Surrogate-model predictions

A vacancy of Se next to interstitial vanadium (V, which isn't a vacancy) in 2H-WSe2 (P63/mmc) was studied in estimated hybrid DFT (HSE06), where its complex binding energy for neutral defects (energy cost of separating the pair) equals 1.97 eV.

The N_C substitutional defect directly beside a single Cl atom replacing C in 3C-SiC (F-43m) was studied in estimated HSE06 (remark: shallow levels aren't counted), where its +3/+2 charge-state transition energy above the VBM equals 1.2 eV.

The Mo-on-Zn substitution as a nearest neighbour of substitutional P on the Zn site in wurtzite ZnO (P63mc) was studied in ML-predicted HSE06, where its defect-pair binding energy for Mo_Zn(+1) + P_Zn(+1) → Mo_Zn–P_Zn(+2) equals -0.12 eV.

Zn on Si's site next to interstitial vanadium (V, which isn't a vacancy) in diamond cubic Si (Fd-3m) was studied in ML-HSE06 hybrid DFT, where its complex binding energy (positive if bound) for (Zn$_{Si}$–vanadium$_{i}$) (q = 0) from Zn$_{Si}$ (q = -1) + vanadium$_{i}$ (q = +1) equals 1.96 eV.